Estimated by a model fitted to DFT

surrogate HSE06 run on 4H-SiC, silicon in place of one carbon atom next to a chromium atom at an interstitial site finished: binding energy (positive if they attract) (Fermi level at mid-gap) = 0.71 eV